These calculated values have been blurred a little, so none is exact

* monoclinic hafnia [P21/c, #14], tantalum-hydrogen pair (Ta_{Hf}–H_{i}): approximate HSE06 binding energy E_b (E_F at midgap, isolated defects minus complex) -0.46 eV
* InGaZnO4 [P2/m], Li on Zn's site next to a vacancy of Zn, an ordered alloy: approximate HSE06 (remark: the host may rearrange around Li_Zn–v_Zn(0); the host may rearrange around v_Zn(+1); a lower state of v_Zn(+1) may be missing) binding energy E_b ((Li_{Zn}–V_{Zn})⁰ from Li_{Zn}⁻ + V_{Zn}⁺, isolated defects minus complex) 0.47 eV
* beta-Ga2O3 [C2/m], Al on Ga's site next to Li on Ga's site: approximate HSE06 binding energy E_b ((Al_{Ga}–Li_{Ga})²⁻ from Al_{Ga}⁰ + Li_{Ga}²⁻, isolated defects minus complex) -0.23 eV
* HfZrO4 [Pc], W migration by the interstitial mechanism, ordered ferroelectric, charge +6: approximate r2SCAN (remark: r2SCAN's barrier changed by -1.08 eV from the smaller supercell to the larger, so it may not be converged in the cell's size; In r2SCAN a form with the displaced host atom further from the guest, or the host further rearranged, lies up to 0.8 eV below the lowest compact form; The r2SCAN search in 96 sites also met a path whose top is at only about 2.0 eV) migration energy (E_m) parallel to [0 0 1] 3.01 eV
* silicon, zinc-hydrogen pair (Zn_{Si}–H_{i}): approximate HSE06 binding energy E_b (E_F at the VBM, isolated defects minus complex) 1.26 eV
* hexagonal lanthana [P-3m1, #164], hafnium-hafnium pair (Hf_{La}–Hf_{La}): approximate HSE06 binding energy E_b ((Hf_{La}–Hf_{La})⁰ from Hf_{La}⁻ + Hf_{La}⁺, isolated defects minus complex) 0.41 eV
* gallium(III) nitride, calcium-phosphorus pair (Ca_{Ga}–P_{N}): approximate HSE06 (remark: Ca_Ga–P_N(+5) can rearrange into a lower defect; Ca_Ga–P_N(+5) may not be converged; Ca_Ga–P_N can rearrange into a lower defect) binding energy E_b ((Ca_{Ga}–P_{N})⁵⁺ from Ca_{Ga}⁺ + P_{N}⁺ + 3 h⁺, isolated defects minus complex) 3.11 eV
* corundum (aluminum oxide), magnesium-yttrium pair (Mg_{Al}–Y_{Al}): approximate HSE06 ε(2+/+) − E_v -0.1 eV
* 4H-SiC [P63mc], C on Si's site next to F on C's site: approximate HSE06 ε(3+/2+) − E_v 0.84 eV